A fitted model's guesses for materials that may not exist:

amorphous Ge0.18Sb0.24S0.58
functional: ML-r2SCAN+D3
remark: a learned potential made the glass
formation energy per atom (ΔEf): -0.21 eV atom⁻¹

monoclinic Y2CoTi2N5 (111) surface (space group Cm)
functional: ML-DFT (r2SCAN)
vacuum work function: 2.97 eV

In dissolved in Ta at 600 K
functional: ML-DFT (r2SCAN)
Gibbs free energy of grain boundary segregation: -0.36 eV

orthorhombic YSi(001)/monoclinic Y2GeO5(20-1)
functional: ML-r2SCAN+rVV10 with HSE06 band edges
remark: this method failed a lab check
n-type Schottky barrier height: 1.12 eV

BiGaO3/BiAl0.25Sc0.75O3 on NaTa0.25Sb0.75O3(001)
functional: an ML model of a dielectric-dependent hybrid+SOC
remark: this method failed a lab check
valence-band offset (BiGaO3 minus BiAl0.25Sc0.75O3): -0.03 eV

Na3NbS4 (space group I-43m), (110) surface
functional: ML-r2SCAN+rVV10
surface energy: 0.46 J/m2

rhombohedral ScBO3(10-14)/monoclinic AlGa3N4(010) [wurtzite (11-20)] junction
functional: ML-r2SCAN+rVV10 with HSE06 band edges
valence-band offset (ScBO3 minus AlGa3N4): -1.94 eV

amorphous Sn0.62Hf0.25Zr0.13O2
functional: ML-r2SCAN+rVV10
remark: a learned potential made the glass
E: 134 GPa

Ru (space group Fm-3m), dilute Sn solute
functional: ML-DFT (r2SCAN)
heat of solution with respect to the pure elemental solute: 0.51 eV

Ta5B6 on diamond(111)
functional: ML-r2SCAN with HSE06 band edges
remark: this method failed a lab check
n-type Schottky barrier height: 4.40 eV

monoclinic K2CuZnF6 (space group P2_1/c)
functional: ML-r2SCAN and HSE06
clamped-ion dielectric permittivity ε(∞): 2.22

tetragonal NiCu2Sn2 (100) surface (space group I4/mmm)
functional: ML-DFT (r2SCAN)
surface energy: 0.97 J/m2

orthorhombic CuGa2O4 (space group Imma)
functional: ML-hybrid DFT (HSE06)
estimated band-gap energy: 3.29 eV

Mo(110) on TaN-ended Ta2N(11−21) (ε-Fe2N structure)
functional: ML-r2SCAN+rVV10
remark: this method failed a lab check
interface separation energy: 4.67 J/m2

orthorhombic Ta7Ni7Ge2Te14Se3 (101) surface (space group Pmna)
functional: ML-r2SCAN+rVV10
vacuum work function: 4.74 eV

amorphous Ge0.52Sb0.11Se0.37
functional: an ML model of a learned potential
mass density (ρ): 4.87 g cm⁻³